A fitted model's guesses

Q: What does ML-r2SCAN+rVV10 give for a-MoSiH (atomic ratio Mo:Si:H = 11:52:37, ρ = 2.000 g/cm³) (remark: a learned potential made the glass)?
A: The E is 76 GPa.

Q: What does an ML model of a dielectric-dependent hybrid + spin-orbit coupling give for SrTiO3/Ca0.5Pb0.5SnO3 on LaGaO3(001) (remark: this method failed a lab check)?
A: The CBO (second layer − the first layer) is 0.66 eV.

Task: estimate the ML model of a dielectric-dependent hybrid + spin-orbit coupling result for the junction between PbZr0.25Hf0.75O3 and CaSnO3, coherently strained to (001)-oriented YAlO3 (remark: this method failed a lab check).
Answer: CBO (second layer − the first layer) 0.74 eV

Task: estimate the ML-r2SCAN+rVV10 result for Fm-3m PbTe(110) deposited on P4/nmm LaSF(001) (remark: this method failed a lab check).
Answer: work of separation 0.40 J m⁻²

Task: estimate the ML-r2SCAN+rVV10 with HSE06 band edges result for Fm-3m Rb2Se(111) with a Pm-3m TbMg(110) overlayer (remark: this method failed a lab check; 4f levels left out).
Answer: barrier height ΦBn 0.18 eV

Q: What does ML-r2SCAN with HSE06 band edges give for Ge on Zn's site in ZnO in P63mc (remark: further charges may be stable)?
A: The (1+/0) level relative to the valence band maximum is 2.44 eV.

Q: What does ML-r2SCAN give for Te and Zn on each other's sites in Zn4TeSe3 in I-42m (charge: 0)?
A: The swap energy ΔE_swap for two nearby atoms is 5.56 eV.

Task: estimate the ML-r2SCAN+rVV10 with HSE06 band edges result for Fm-3m Cs2PtCl6(111)/F-43m ZnTe(110).
Answer: VBO (film − the substrate) -2.33 eV

Q: What does ML-r2SCAN with HSE06's shift give for amorphous C50Ge50 oxynitride with 25% N (remark: a learned potential made the glass; this method failed a lab check)?
A: The predicted Tauc band gap is 4.16 eV.

Q: What does ML-r2SCAN+rVV10 give for a-Zr29.1La2.7Si2O66.2 (remark: a learned potential made the glass)?
A: The E is 130 GPa.

Q: What does ML-HSE06 + spin-orbit coupling give for the junction between InGaAs (In content 43.75%) and Al0.9375Ga0.0625As0.9375P0.0625, coherently strained to (001)-oriented InP (remark: this method failed a lab check)?
A: The CBO (second layer − the first layer) is 0.58 eV.

Q: What does ML-r2SCAN with HSE06 band edges give for Mn on the Al site in rhombohedral SnAlAsO4 in R3m, #160 (remark: further charges may be stable)?
A: The (0/1-) level relative to the valence band maximum is 1.69 eV.

Q: What does ML-r2SCAN give for orthorhombic Y-Rh-Pd-Au compound YRhPdAu in Pmmm, #47?
A: The E_form is -0.76 eV/atom.

Q: What does ML-r2SCAN+U give for orthorhombic SrCaHf2O6 (strontium calcium hafnium oxide) in Imm2, #44?
A: The E_form is -3.70 eV/atom.

Task: estimate the ML-r2SCAN+D3 result for a-SiAsSbSeS (atomic ratio Si:As:Sb:Se:S = 4:10:9:13:64) (remark: a learned potential made the glass).
Answer: energy of formation (E_form) -0.07 eV/atom

Q: What does an ML model of a learned potential give for a-Al21.5Y9.2Si7.7O61.5?
A: The dens. is 3.40 g/cc.